Estimated by a model fitted to DFT

{"compound": "wurtzite AlN", "system": "0 state of Ar interstitial", "method": "ML-estimated r2SCAN", "energy barrier for diffusion (excluding formation) [eV]": 1.02}
{"compound": "diamond (C)", "system": "Sn at a site normally held by C as a nearest neighbour of Ag occupying one C site", "method": "ML-predicted HSE06", "neutral complex dissociation energy [eV]": 3.14}
{"compound": "HfSiO4", "space_group": "I41/amd", "system": "Mg at a Hf site beside B substituting for Si", "method": "surrogate HSE06", "binding energy (Fermi level at the conduction band's bottom) [eV]": -0.74}
{"compound": "polar orthorhombic HfO2", "system": "1NN complex of substitutional La on the Hf site with Co at an interstitial site", "method": "ML-estimated HSE06", "association energy for La_Hf(-1) + Co_i(+1) → La_Hf–Co_i(0) [eV]": 0.45}
{"compound": "beta-Ga2O3", "space_group": "C2/m", "system": "C-on-Ga substitution and one O atom in an interstitial position side by side", "method": "estimated HSE06", "remark": "shallow levels aren't counted", "position of the +3/+2 level above the VBM [eV]": 0.57}
{"compound": "fluorite CaF2", "system": "Ni_Ca with a neighbouring V_Ca [-2]", "method": "estimated HSE06", "migration energy [eV]": 1.79}
{"compound": "zinc-blende GaSb", "space_group": "F-43m", "system": "W_Ga-V_Sb complex", "method": "ML-estimated HSE06", "pair binding energy at total charge +2 [eV]": 0.34}
{"compound": "α-quartz SiO2", "system": "K at an interstitial site and one K atom in place of a host Si atom on neighbouring sites", "method": "ML-HSE06", "binding energy (positive if they attract) (between neutral defects) [eV]": 8.06}
{"compound": "4H-SiC", "system": "Pd on the Si sublattice paired with an interstitial F atom at nearest-neighbour distance", "method": "ML-HSE06", "remark": "shallow levels aren't counted", "position of the 0/-1 level above the VBM [eV]": 1.4}
{"compound": "InGaZnO4", "space_group": "P2/m", "system": "P-on-Zn substitution adjacent to one O atom in place of a host In atom, an ordered alloy", "method": "estimated HSE06", "pair binding energy at total charge +4 [eV]": -0.07}
{"compound": "θ-Al2O3", "system": "Mg substituting for Al neighboring a vanadium interstitial defect", "method": "ML-predicted HSE06", "remark": "shallow levels aren't counted", "transition level ε(+1/0) measured down from the CBM [eV]": 2.51}
{"compound": "diamond cubic Si", "system": "Au on Si's site next to Zn on Si's site", "method": "ML-HSE06", "remark": "shallow levels aren't counted", "ε(0/-1) above the valence band maximum [eV]": 0.38}
{"compound": "2H-MoS2", "space_group": "P63/mmc", "system": "nearest-neighbor pair of Li substituting for Mo and a C atom occupying a Mo site", "method": "ML-predicted HSE06", "fixed-charge binding energy (q = -2) [eV]": 1.08}
{"compound": "zircon (ZrSiO4)", "system": "nearest-neighbour configuration of the Mo-on-Si substitution and the C-on-O substitution", "method": "ML-predicted HSE06", "remark": "shallow levels aren't counted", "ε(+5/+4) − E_V [eV]": 1.68}
{"compound": "ZrO2", "system": "Cu_i in the 0 charge state, tetragonal", "method": "ML-predicted HSE06", "energy barrier for diffusion (excluding formation) [eV]": 1.42}
{"compound": "rhombohedral LaAlO3", "system": "Hf on the La sublattice adjacent to K occupying one La site", "method": "surrogate HSE06", "remark": "shallow levels aren't counted", "0/-1 charge-state transition energy above the VBM [eV]": 0.54}